Estimated by a model fitted to DFT

With ML-estimated HSE06, we obtain for vacancy-assisted diffusion of substitutional boron on hafnium sites in polar orthorhombic HfO2 (space group Pca21) (q=-5) a migration barrier of 2.22 eV. Calculations on a sodium-for-carbon substitution neighboring a carbon-on-silicon antisite defect (Na_C–C_Si) in 4H-SiC with ML-HSE06 (remark: shallow levels aren't counted) yield a transition level ε(3+/2+) measured from the VBM of 0.32 eV.